Surrogate-model predictions.

Task: estimate the ML-r²SCAN+rVV10 result for TbGeSe3 (P42mc) (temperature: 300 K).
Answer: isotope-pure lattice thermal conductivity (LTC) 1.01 W/(m·K)

Task: estimate the ML-optB86b-vdW result for PtMgO3 (R-3).
Answer: heat of formation -1.53 eV atom⁻¹

Q: What does ML-r²SCAN+rVV10 give for PSe5 (C2) (remark: without LO-TO splitting)?
A: The highest phonon wavenumber at q = 0 (without LO–TO splitting) is 462 cm-1.

Q: What does ML-r²SCAN, from the Fermi surface give for Sc2Ta4MoIrBr (Cmc21)?
A: The average plasma frequency ωp is 2.79 eV.

Task: estimate the ML-r²SCAN+rVV10 result for amorphous Sr88Lu12 oxynitride with 50% N (remark: a learned potential made the glass).
Answer: material density 4.59 g/cc

Q: What does ML-r²SCAN give for Ca2Ni4SnGe3 (P-3m1)?
A: The bulk modulus B is 94 GPa.

Q: What does ML-r²SCAN give for amorphous Y78Si18Ti4 oxide (remark: a learned potential made the glass)?
A: The energy of formation (E_form) is -3.47 eV atom⁻¹.

Q: What does an ML model of a dielectric-dependent hybrid with spin–orbit coupling give for the BiLuO3–LaYO3 heterointerface grown on Ba0.5Sr0.5HfO3(001) (remark: this method failed a lab check)?
A: The valence band step from the second layer to the first layer is 0.87 eV.